Surrogate-model predictions

Mo3Si(100)/Ca3PN(100) stack by ML-predicted r2SCAN+rVV10 (remark: this method failed a lab check: work of separation) => work of interfacial separation 2.6 J m-2
I4/mcm Ta2Si(211) on C2/m CuAl(10-1) by ML-predicted r2SCAN+rVV10 => work of interfacial separation 3.6 J m-2
YCo5(0001)/MgAl2Se4(0001) stack by ML-predicted r2SCAN+rVV10 (remark: this method failed a lab check: work of separation) => work of interfacial separation 1 J m-2
W5Si3(101)/CoPt(101) stack by ML-predicted r2SCAN+rVV10 => work of interfacial separation 4.3 J m-2
MoGe2(101)/BaAg5(11-21) stack by ML-predicted r2SCAN+rVV10 => work of interfacial separation 2 J m-2
CoGe(100)/MnSe(100) stack by ML-predicted r2SCAN+rVV10 (remark: this method failed a lab check: work of separation) => work of interfacial separation 1.3 J m-2
hexagonal La(0001)/YbPd(110) stack by ML-predicted r2SCAN+rVV10 => work of interfacial separation 2 J m-2
P63/mmc Ti2InN(0001) on Fm-3m HfB12(111) by ML-predicted r2SCAN+rVV10 => work of interfacial separation 8.6 J m-2
Pm-3m YMg(110) on P42/mnm SnO2(110) by ML-predicted r2SCAN+rVV10 (remark: this method failed a lab check: work of separation) => work of interfacial separation 3.5 J m-2
P63/mcm Y5Ge3(0001) on P63/mmc Ti3SiC2(0001) by ML-predicted r2SCAN+rVV10 => work of interfacial separation 3.3 J m-2
LiGaO2(010)–Al3Sc(111) interface by ML-predicted r2SCAN+rVV10 (remark: this method failed a lab check: a work of adhesion's change between two substrates) => work of separation (WoS) 1.8 J m-2
Pnnm FeAs2(001) on Cmcm InVO4(011) by ML-predicted r2SCAN+rVV10 => work of interfacial separation 1.4 J m-2
NiSi(001)/TaAs(101) stack by ML-predicted r2SCAN+rVV10 => work of interfacial separation 3.1 J m-2
TiSb2(112)/Sc2O2S(0001) stack by ML-predicted r2SCAN+rVV10 (remark: this method failed a lab check: work of separation) => work of interfacial separation 0.6 J m-2
IrO2(101)/InPS4(100) stack by ML-predicted r2SCAN+rVV10 (remark: this method failed a lab check: work of separation) => work of interfacial separation 1 J m-2
P63/mmc Ta2GaC(0001) on Fd-3m NdMg2(111) by ML-predicted r2SCAN+rVV10 => work of interfacial separation 3.2 J m-2